Predictions of a model fitted to DFT for known or invented materials

We ran ML-DFT (r2SCAN) on TlScP2S7 (C2) and found that its estimated band gap is 2.47 eV.
When RaMn<sub>7</sub>O<sub>8</sub> (#187) is calculated with ML-r²SCAN+U, the estimated band gap is 1.27 eV.
When TaAu<sub>3</sub>Te (#38) is calculated with ML-DFT (PBEsol), the estimated band gap is 0.00 eV.
When Hf<sub>2</sub>GaSbMo<sub>3</sub> (#140) is calculated with ML-DFT (r2SCAN), the estimated band gap is 0.00 eV.
We ran ML-r²SCANh on YScO<sub>2</sub>(O<sub>2</sub>) (#11) and found that its estimated band gap is 5.04 eV.
We ran ML-DFT (r2SCAN) on V7Cu2NiSnS12 (I-4m2) and found that its estimated band gap is 0.00 eV.
We ran ML-r²SCAN+rVV10 on Ra<sub>3</sub>SnI<sub>2</sub> (#15) and found that its estimated band gap is 0.30 eV.
We ran ML-DFT (r2SCAN) on Ca<sub>2</sub>LaCo<sub>4</sub>AgPd<sub>2</sub> (#115) and found that its estimated band gap is 0.00 eV.